Calculated results with some random noise added

1. wurtzite GaN, Sn_Ga substitution next to substitutional Sn on the Ga sublattice: approximate HSE06 binding energy in the neutral charge state -0.33 eV
2. 4H-SiC, N_C-O_i pair: approximate HSE06 binding energy (Fermi level at mid-gap) 0.44 eV
3. Si2N2O in Cmc21, migration of interstitial W, orthorhombic, charge +2, unpaired electrons: 2: approximate r2SCAN (remark: If the spin changes on the way, to 4 unpaired electrons, the barrier in r2SCAN could be as low as 0.76 eV; If the spin changes on the way, to 4 unpaired electrons, the barrier in HSE06 could be as low as 0.77 eV) migration energy (along [0 0 1]) 1.2 eV
4. TiO2 in I41/amd, migration of interstitial gold, anatase, charge +3: approximate r2SCAN migration enthalpy (in all three dimensions) 1.26 eV
5. wurtzite AlN, 1NN complex of Ge substituting for Al with Mg on the Al sublattice: approximate HSE06 binding energy associated with Ge_Al(-1) + Mg_Al(-1) → Ge_Al–Mg_Al(-2) 0 eV
6. monoclinic HfO2, complex of Zr substituting for Hf and interstitial F: approximate HSE06 (remark: the host may rearrange around Zr_Hf–F_i(0); Zr_Hf–F_i can rearrange into a lower defect; the host may rearrange around F_i(0); F_i can rearrange into a lower defect) binding energy of the complex formed via Zr_Hf(0) + F_i(0) → Zr_Hf–F_i(0) 0.08 eV
7. α-Al2O3, Hf on Al's site next to a vacancy of Al: approximate HSE06 (remark: v_Al can rearrange into a lower defect) energy released by the reaction Hf_Al(+1) + v_Al(0) → Hf_Al–v_Al(+1) 0.94 eV
8. monoclinic ZrO2 in P21/c, Nb on Zr's site next to Sr on Zr's site: approximate HSE06 equilibrium binding energy at the conduction band's bottom -0.39 eV